# Approximate values from a learned model for known or invented materials (not first-principles results)

- Tl₂VO₃ (#36), hydrogen interstitial: ML-DD-RSH-CAM (remark: further charges may be stable) E_c − ε(1+/0) 0.89 eV
- Ag₂ZnGeSe₄ (#82), hydrogen interstitial: ML-HSE06 (remark: further charges may be stable) E_c − ε(1+/0) 0.05 eV